Machine-learning estimates for materials that may not exist

| Formula | Symmetry | System | Functional | Formation enthalpy [eV] |
|---|---|---|---|---|
| Cs3Ag3TeSe2 | P-1, #2 | neutral tellurium vacancy, tellurium chemical potential at its upper limit | ML-HSE06 hybrid DFT | 2.38 |